This document contains no calculations or measurements, only machine-learned estimates of what each named method would give. Some random noise has been added.

The table lists the ML-estimated HSE06 neutral binding energy (referenced to the two isolated neutral defects, positive if pairing is favoured) for an interstitial Cu atom as a nearest neighbour of a single Sb atom replacing O in wurtzite BeO as about 4.9 eV.
For reference, the ML-estimated HSE06 pair binding energy for the Li interstitial with Li at a site normally held by Si as its nearest neighbour in silicon (remark: all defects neutral) is 1.9 eV.
For reference, the ML-estimated HSE06 total binding energy (neutral cluster relative to all its separate neutral parts, positive if bound) for the vacancy-centred Te2SnV cluster in Ge is 5.3 eV.
With exchange and correlation described by ML-estimated HSE06, the full dissociation energy (cost of separating the cluster into a vacancy and individual dopants, all neutral) for a cluster of three Ge and one Se substituted next to a vacancy in silicon is about 4.10 eV.
